Approximate values: calculated results with some random noise added.

[approximate r2SCAN] The pairing energy for (Be_Ga–Ca_Ga)^2- formed from Be_Ga^- + Ca_Ga^- (positive = bound) for the (Ca_Ga–Be_Ga) defect complex in β-gallium(III) oxide (C2/m) is about -0.2 eV.
With approximate PBE0, the E(0/2-) - E_VBM for the (H_i–Ge_Y) defect complex in C-type yttria is 4.23 eV.
System: the (V_Zr–Nb_Zr) defect complex in monoclinic zirconium dioxide (remark: the host may rearrange around Nb_Zr–v_Zr(0); the host may rearrange around v_Zr(-1); v_Zr can rearrange into a lower defect); functional: approximate r2SCAN; pairing energy for (Nb_Zr–V_Zr)^0 formed from Nb_Zr^+ + V_Zr^- (positive = bound): 0.22 eV.
The value we adopt for the approximate r2SCAN (VASP, relaxed, spin orbit: False) segregation energy relative to the bulk of Sn substituting for Si on the film side of the interface between Si and amorphous Ti0.50Si0.50 (sample 1, site 9, coordinated by 6 Ti and 3 Si) is about 0.9 eV.
The approximate r2SCAN+rVV10 with HSE06 band edges number for the E_v(MgI2) - E_v(La2O3) of trigonal MgI2(0001)/trigonal La2O3(01-11) is -0.89 eV.
Turning to vacancy-mediated N diffusion on the O sublattice in wurtzite beryllia (P6_3mc, +1 charge state), the approximate r2SCAN upper bound on the 3D migration barrier amounts to 3.21 eV.
With exchange and correlation described by approximate r2SCAN with HSE06 band edges, the φ_Bn for the Pb/Ge(110) interface is about 0.76 eV.
As for a cubic ZnTe(110)/monoclinic Y2SiO5(10-1) stack, the work of separation (WoS) with approximate r2SCAN+rVV10 comes out at about 0.77 J/m^2.
As for the (Si_Hf–C_O) defect complex in hafnia (HfO2) (Pca2_1) (remark: some electrons of C_O–Si_Hf(-4) may be the host's own), the metastable E(3-/4-) - E_VBM with approximate r2SCAN comes out at about 4.79 eV.
Approximate HSE06 predicts the pairing energy for Fermi energy at mid-gap (positive = bound) for the (H_i–V_O) defect complex in alpha-aluminum oxide (R-3c) (remark: the atom fills the vacancy) to be 3.50 eV.
Approximate PBE0 puts the E(4+/2+) - E_VBM for the (C_O–C_O) defect complex in β-gallium(III) oxide (C2/m) (remark: C_O–C_O(+4) may not be converged; the host may rearrange around C_O–C_O(+4)) at 1.88 eV.
With approximate HSE06, the pairing energy for Fermi energy at the valence band edge (positive = bound) for the (Hf_In–Ga_Zn) defect complex in IGZO (InGaZnO4) (P2/m, an ordered alloy) is -0.46 eV.
For reference, the approximate r2SCAN+rVV10 with HSE06 band edges E_v(WSeTe) - E_v(MoSTe) for monolayer MoSTe stacked on monolayer WSeTe (remark: this method failed a lab check: barrier for holes) is 0.13 eV.
The E(0/-) - E_VBM that approximate PBE0 assigns to S on O's site next to Ta on Hf's site in monoclinic HfO2 (P21/c) (remark: a level of S_O–Ta_Hf may be missing) is about 5.6 eV.
Next is V_O in tetragonal stannous oxide, where approximate HSE06 puts the metastable E(2+/+) - E_VBM at 0.0 eV.
Here the dopant energy on the Al sublattice deep inside Al0.5Ga0.5As, relative to the primary interface site for the B-for-Al or B-for-Ga substitution at the heterointerface of Al0.5Ga0.5As on (001)-oriented GaAs (1.56×10¹⁴ per cm²) is given by approximate HSE06 as about -0.02 eV.
Using approximate HSE06, we find that the pairing energy for neutral pair from neutral constituents (positive = bound) for Ti on Hf's site next to a vacancy of Hf in HfO2 (Pca21) (remark: the host may rearrange around Ti_Hf–v_Hf(0); Ti_Hf–v_Hf can rearrange into a lower defect; v_Hf(0) can rearrange into a lower defect; the host may rearrange around v_Hf(0); v_Hf can rearrange into a lower defect) is about 0.42 eV.
As for vacancy-mediated Mo diffusion on the Al sublattice in fcc aluminum (Fm-3m), the activation energy of diffusion with approximate r2SCAN comes out at about 2.85 eV.
